1. a-Sm₀.₉Mg₀.₁O₁.₄₅ gate dielectric on ML WS₂: ML-r²SCAN with hybrid band edges (remark: a learned potential made the glass; this method failed a lab check; 4f levels left out) conduction band offset (CBO, barrier for electrons) 2.95 eV